{"compound": "TiMn3N3", "space_group": "Pmmm", "method": "ML-DFT-r2SCAN", "energy of formation [eV/atom]": -0.89}
{"compound": "Ni4Zn2N", "space_group": "Cmmm", "method": "ML-DFT-r2SCAN", "energy of formation [eV/atom]": -0.13}